Estimated by a model fitted to DFT

monoclinic HfO2, In at a site normally held by Hf with one Y atom in place of a host Hf atom as its nearest neighbour; ML-HSE06; binding energy (positive if they attract) (Fermi level at the host's own trapped hole's level): 0.85 eV
sapphire (Al2O3), nearest-neighbor pair of substitutional antimony on the aluminum sublattice and a magnesium atom occupying an aluminum site; surrogate HSE06; binding energy (positive if they attract) (Fermi level at the valence band's top): 0.06 eV
4H-SiC, F_C-S_Si pair; estimated HSE06; binding energy at E_F = the valence band's top: -1.63 eV
wurtzite GaN, first-neighbour pair formed by the N monovacancy and the N monovacancy; ML-HSE06; complex binding energy for total charge 0: 1.07 eV